Estimates for ideal, clean interfaces

Crystal; Theory; Remark; Work of separation [J/m²]
lithium metasilicate-structured Li2SiO3 (100)–Rh (111) interface; ML-estimated r²SCAN+rVV10; this method failed a lab check: a work of adhesion's change between two substrates; 0.67
Imma SiB3(100) on Pm-3m KZnF3(100); ML-estimated r²SCAN+rVV10; -; 1.97
Dy (10-11) (P6_3/mmc)/PrMg2 (100) (Fd-3m) stack; ML-estimated r²SCAN+rVV10; -; 2.05
ZrTe (11-20) (P-6m2)/Pd3P2S8 (0001) (P-3m1) stack; ML-estimated r²SCAN+rVV10; this method failed a lab check: work of separation; 0.8
Pt(001) on HfC(110) (rock salt structure); ML-estimated r²SCAN+rVV10; this method has passed no lab check, and failed one on pairs that react; 5.17
F-43m GaAs(100) on P4/nmm BaZrN2(001); ML-estimated r²SCAN+rVV10; -; 1.38
P4/mmm FePt(101) on Fd-3m ZrMo2(100); ML-estimated r²SCAN+rVV10; -; 3.82
MoGe2 (101) (Pnma)/MgTe2O5 (001) (Pbcn) stack; ML-estimated r²SCAN+rVV10; this method failed a lab check: work of separation; 0.98
Ti4O5 (100) (I4/m)/Pt (110) (Fm-3m) stack; ML-estimated r²SCAN+rVV10; -; 4.34
cubic perovskite-structured KMgF3 (110)–Co (0001) interface; ML-estimated r²SCAN+rVV10; this method failed a lab check: a work of adhesion's change between two substrates; 0.52
F-43m BeSe(110) on R-3m Sr2NI(10-14); ML-estimated r²SCAN+rVV10; -; 0.41
CuAl2-structured Ta2Si (101)–Pd (001) interface; ML-estimated r²SCAN+rVV10; this method has passed no lab check, and failed one on pairs that react; 4.56
KPrTe2 (10-14) (R-3m)/NaF (100) (Fm-3m) stack; ML-estimated r²SCAN+rVV10; -; 0.33
RuO2 (101) (P4_2/mnm)/Sr2Ge (100) (Pnma) stack; ML-estimated r²SCAN+rVV10; this method failed a lab check: work of separation; 1.93
Pd4Se (001) (P-42_1c)/CoPt (001) (P4/mmm) stack; ML-estimated r²SCAN+rVV10; -; 3.91
Pm-3m SrMg(111) on Cm InGa3N4(010) [wurtzite (11-20)]; ML-estimated r²SCAN+rVV10; this method failed a lab check: work of separation; 2.12
R-3m PtCoO2(01-12) on Cmce Ga(111); ML-estimated r²SCAN+rVV10; -; 1.96
NdHg (111) (Pm-3m)/BaNiO3 (10-10) (P6_3/mmc) stack; ML-estimated r²SCAN+rVV10; this method failed a lab check: work of separation; 3.27
Pbcn Rh2S3(100) on P63mc InN(11-20); ML-estimated r²SCAN+rVV10; -; 1.8
Fe (100) (Im-3m)/NaCl (100) (Fm-3m) stack; ML-estimated r²SCAN+rVV10; this method failed a lab check: work of separation; 0.33
TaC (100) (Fm-3m)/LuVO4 (110) (I4_1/amd) stack; ML-estimated r²SCAN+rVV10; this method failed a lab check: work of separation; 1.19
B-type pentoxide-structured Nb2O5 (100)–Sr (001) interface; ML-estimated r²SCAN+rVV10; this method failed a lab check: a work of adhesion's change between two substrates; 1.86
Ti2O (01-11) (P-3m1)/Ti2O3 (11-20) (R-3c) stack; ML-estimated r²SCAN+rVV10; -; 2.53
GaSb (110) (F-43m)/RbTbS2 (10-14) (R-3m) stack; ML-estimated r²SCAN+rVV10; -; 0.42
CuSe2 (001) (Pnnm)/SrCO3 (001) (Pnma) stack; ML-estimated r²SCAN+rVV10; this method failed a lab check: work of separation; 0.37
BaAg5 (10-10) (P6/mmm)/Dy (10-10) (P6_3/mmc) stack; ML-estimated r²SCAN+rVV10; -; 2.23
MoC (10-10) (P-6m2)/PtP2 (100) (Pa-3) stack; ML-estimated r²SCAN+rVV10; this method failed a lab check: work of separation; 3.41
NbAs (101) (I4_1md)/NbP (101) (I4_1md) stack; ML-estimated r²SCAN+rVV10; -; 3.93
YbHg (100) (Pm-3m)/MgGeAs2 (100) (I-42d) stack; ML-estimated r²SCAN+rVV10; this method failed a lab check: work of separation; 2.51
P4/mmm MnIr(112) on Fm-3m InTe(111); ML-estimated r²SCAN+rVV10; -; 2.16
P4/mmm CuAu(101) on Pm-3m CsPbBr3(100); ML-estimated r²SCAN+rVV10; this method failed a lab check: work of separation; 0.71
P-6m2 WN(10-10) on I222 Ag2BaSnSe4(010); ML-estimated r²SCAN+rVV10; this method failed a lab check: work of separation; 0.4